Estimated by a model fitted to DFT

1. I4/mcm TiSb2(112) on Fm-3m Pt(111): ML-estimated r2SCAN+rVV10 work of separation per unit area 3.3 J/m²
2. Fm-3m TiN(100) on F-43m InAs(100): ML-estimated r2SCAN+rVV10 (remark: this method failed a lab check: work of separation) work of separation per unit area 1 J/m²
3. P63/mmc AuSn(10-10) on Fd-3m TiW(100) [bcc (100)]: ML-estimated r2SCAN+rVV10 work of separation per unit area 3.1 J/m²
4. Pd4Se(001) (P-421c) on an AlP(100) (F-43m) substrate: ML-estimated r2SCAN+rVV10 (remark: this method failed a lab check: work of separation) work of separation per unit area 3.5 J/m²
5. Pm-3m Ti3AlN(110) on Pnma Cr3C2(101): ML-estimated r2SCAN+rVV10 work of separation per unit area 6.1 J/m²
6. NiTe2(0001) (P-3m1) on a ZrB2(10-11) (P6/mmm) substrate: ML-estimated r2SCAN+rVV10 work of separation per unit area 1.5 J/m²
7. Pnma ZrPtGe(001) on Fm-3m YSe(100): ML-estimated r2SCAN+rVV10 work of separation per unit area 2 J/m²
8. YB2(11-20) (P6/mmm) on a Ba3SnO(110) (Pm-3m) substrate: ML-estimated r2SCAN+rVV10 work of separation per unit area 1.2 J/m²
9. WC(10-10) (P-6m2) on a Sb2Te3(0001) (R-3m) substrate: ML-estimated r2SCAN+rVV10 (remark: this method failed a lab check: work of separation) work of separation per unit area 0.6 J/m²
10. SnO(001) (P4/nmm) on a NaHoS2(10-14) (R-3m) substrate: ML-estimated r2SCAN+rVV10 work of separation per unit area 0.4 J/m²
11. Ba5Nb4O15(0001) (P-3m1) on a Ba2MgWO6(111) (Fm-3m) substrate: ML-estimated r2SCAN+rVV10 work of separation per unit area 1.9 J/m²
12. P63/mmc Tl(0001) on P6/mmm TaB2(10-11): ML-estimated r2SCAN+rVV10 work of separation per unit area 1.2 J/m²
13. TiGe2(111) (Fddd) on a NbBO4(110) (I41/amd) substrate: ML-estimated r2SCAN+rVV10 (remark: this method failed a lab check: work of separation) work of separation per unit area 0.8 J/m²
14. BaPd(010) (Cmcm) on a CoSn(0001) (P6/mmm) substrate: ML-estimated r2SCAN+rVV10 work of separation per unit area 1.7 J/m²
15. YbIn(100) (Pm-3m) on a TiB2(10-11) (P6/mmm) substrate: ML-estimated r2SCAN+rVV10 work of separation per unit area 2.2 J/m²
16. FeRh(110) (Pm-3m) on a ZrRu(110) (Pm-3m) substrate: ML-estimated r2SCAN+rVV10 work of separation per unit area 4 J/m²
17. Cu(111) (Fm-3m) on a MnPd(001) (P4/mmm) substrate: ML-estimated r2SCAN+rVV10 work of separation per unit area 3.1 J/m²
18. LaPd3(111) (Pm-3m) on a LaPb3(111) (Pm-3m) substrate: ML-estimated r2SCAN+rVV10 work of separation per unit area 1.8 J/m²
19. SrTl(100) (Pm-3m) on a RbMnF3(100) (Pm-3m) substrate: ML-estimated r2SCAN+rVV10 (remark: this method failed a lab check: work of separation) work of separation per unit area 1.7 J/m²
20. R-3m NaInS2(10-14) on Fm-3m Mg2Ge(111): ML-estimated r2SCAN+rVV10 work of separation per unit area 0.8 J/m²
21. TiSi2(010) (Fddd) on a NbN(10-11) (P-6m2) substrate: ML-estimated r2SCAN+rVV10 work of separation per unit area 3.1 J/m²
22. R-3m LiPb(11-20) on Fm-3m LuS(100): ML-estimated r2SCAN+rVV10 work of separation per unit area 0.8 J/m²
23. HfRu(100) (Pm-3m) on a Hf(10-11) (P63/mmc) substrate: ML-estimated r2SCAN+rVV10 work of separation per unit area 5.7 J/m²
24. CdS(110) (F-43m) on a Nd2O2Te(103) (I4/mmm) substrate: ML-estimated r2SCAN+rVV10 work of separation per unit area 0.7 J/m²